ML estimates for real and hypothetical materials (not calculations)

With ML-r²SCAN, we obtain for TaAu₂F₃ [P1] a Debye sound velocity vD of 1.44 km/s. Calculations on C₁₃H₁₉LaO₃ [P1̄] with ML-r2SCAN+rVV10 yield an energy offset between the first and second valence bands of 0.051 eV.